Machine-learning estimates, not calculations

Calculations on a Hf(10-10)/TiB(101) junction with ML-predicted r2SCAN+rVV10 yield a work of separation of 5.07 J/m².

With ML-predicted r2SCAN+rVV10, we obtain for a Mo$_3$Ge(110)/Ca(110) junction a work of separation of 2.45 J/m².

Calculations on a TaMoN(001)/Co$_2$MnGe(100) junction with ML-predicted r2SCAN+rVV10 yield a work of separation of 2.75 J/m².

With ML-predicted r2SCAN+rVV10, we obtain for Pbcn W2C(010) on Pnma GdAlO3(001) (remark: this method failed a lab check: work of separation) a work of separation of 2.62 J/m².

With ML-predicted r2SCAN+rVV10, we obtain for a PtSi(100)/Ni$_3$Se$_2$(01-12) junction a work of separation of 2.02 J/m².

With ML-predicted r2SCAN+rVV10, we obtain for an InTe(110)/TaB(010) junction a work of separation of 2.79 J/m².

With ML-predicted r2SCAN+rVV10, we obtain for a GdNbO$_4$(22-1)/AgScSe$_2$(10-10) junction a work of separation of 1.18 J/m².

Calculations on a SrSn(001)/CaCO$_3$(10-11) junction with ML-predicted r2SCAN+rVV10 (remark: this method failed a lab check: work of separation) yield a work of separation of 0.78 J/m².